Machine-learning estimates, not calculations

With ML-estimated DFT (r2SCAN), we obtain for the In–vacancy pair moving on the Si sublattice in 4H-SiC (space group P63mc, no. 186) (q=+1) a migration barrier of 6.29 eV.